Estimates, from a fitted model

# ML-estimated highest phonon frequency [cm⁻¹]
Sm2BaO4: 562
CuSn₂I: 182
ErTi₀.₉Nb₀.₁O₃: 677
CaGd₂NiO₅: 747
Ni₂Ta₂O₇: 846
RbIrO₂: 584
NaTlO₃: 696
YbSi₆: 473
H₂B₃AsO₈: 2418
Ag₂Pd(TeO₄)₂: 760
OsF₄ [P2₁2₁2₁, No. 19]: 694
Sr3Ca2Re3H31: 1962
Zr₅.₇₅V₀.₂Cr₀.₈₅Te₂.₂: 259
K₃H₅Ni [P4/mbm, No. 127]: 1520
CaMo₁₀O₁₅: 685
KVSF₄: 737